# Predictions of a model fitted to DFT for real and hypothetical materials

When RaNi2P2 [I4/mmm] is calculated with ML-DFT (r2SCAN), the bare Drude plasma energy is 4.8 eV.
When SiTiRh2 [P4/mmm] is calculated with ML-DFT (r2SCAN), the bare Drude plasma energy is 4.8 eV.
When MgScCu [P-62m] is calculated with ML-DFT (r2SCAN), the bare Drude plasma energy is 3.9 eV.
When Eu2RhH6 [Fm-3m] is calculated with ML-DFT (r2SCAN), the bare Drude plasma energy is 1.2 eV.
When Y3Au2In4 [C2/m] is calculated with ML-DFT (r2SCAN), the bare Drude plasma energy is 3.3 eV.
We ran ML-DFT (r2SCAN) on Al4GaNi6SnPd4Rh4 [P-4m2] and found that its bare Drude plasma energy is 3.8 eV.
We ran ML-DFT (r2SCAN) on MgRu2Al3 [P4/mmm] and found that its bare Drude plasma energy is 4.6 eV.
We ran ML-DFT (r2SCAN) on MoMn4Ru [F-43m] and found that its bare Drude plasma energy is 2.3 eV.
When Hf2Ni2Ir2InAl [P-4m2] is calculated with ML-DFT (r2SCAN), the bare Drude plasma energy is 2.7 eV.
When Gd5Pt2Al4 [Pbam] is calculated with ML-DFT (r2SCAN), the bare Drude plasma energy is 2.6 eV.
We ran ML-DFT (r2SCAN) on Ca8Hf4Al9In3Co12 [P-4m2] and found that its bare Drude plasma energy is 1.9 eV.
When Sc5PdAl2 [P-31m] is calculated with ML-DFT (r2SCAN), the bare Drude plasma energy is 2.2 eV.
We ran ML-DFT (r2SCAN) on Ca2Ru3Si [P-6m2] and found that its bare Drude plasma energy is 4.3 eV.
We ran ML-r²SCAN+rVV10 on Nb2NiSe6 [C2/m] and found that its bare Drude plasma energy is 1.9 eV.
We ran ML-DFT (r2SCAN) on La4Pt3Zn [Pmm2] and found that its bare Drude plasma energy is 3.9 eV.
We ran ML-DFT (r2SCAN) on Ba2Pt8P [Amm2] and found that its bare Drude plasma energy is 3.3 eV.
When HfZr3Ag5Pd15 [C222] is calculated with ML-DFT (r2SCAN), the bare Drude plasma energy is 3.4 eV.
When La2Pd3AlSn4 [P-4m2] is calculated with ML-DFT (r2SCAN), the bare Drude plasma energy is 4.1 eV.
When Ce2PtPd [P4/mmm] is calculated with ML-DFT (r2SCAN), the bare Drude plasma energy is 4.7 eV.
We ran ML-DFT (r2SCAN) on LaSc10In4Si9Ru3 [P21/m] and found that its bare Drude plasma energy is 2.0 eV.
We ran ML-DFT (r2SCAN) on Ba3Pd7Ge2 [R-3m] and found that its bare Drude plasma energy is 3.3 eV.
When shandite-type Rh3Pb2Se2 is calculated with ML-DFT (r2SCAN), the bare Drude plasma energy is 2.6 eV.
When TaCuZrNb [F-43m] is calculated with ML-DFT (r2SCAN), the bare Drude plasma energy is 5.0 eV.
We ran ML-r²SCAN+rVV10 on BaDy2Al16O5 [P-3m1] and found that its bare Drude plasma energy is 3.7 eV.